These calculated values have been blurred a little, so none is exact

When an O vacancy in α-quartz SiO2 is calculated with approximate HSE06, the ε(0/-1) referenced to the valence band edge is 7.82 eV.